| crystal | theory | estimated second layer's gap [eV] |
|---|---|---|
| interface of InAs with In0.625Ga0.375As0.625Sb0.375, pseudomorphic on GaP(001) | ML-HSE06 + spin-orbit coupling | 0.200 |